Output of a DFT surrogate

Crystal	Space group	Case	Functional	Remark	Result
C<sub>6</sub>H<sub>16</sub>F<sub>2</sub>N<sub>4</sub>O<sub>2</sub> (100)	No. 1	from the bulk band edges	ML-DFT-r2SCAN	-	ionization energy 6.38 eV
amorphous Si<sub>0.57</sub>W<sub>0.43</sub>O<sub>x</sub>N<sub>y</sub> (N/(N+O) = 0.73)	-	-	ML-r2SCAN+rVV10	a learned potential made the glass	density 6.00 g/cm³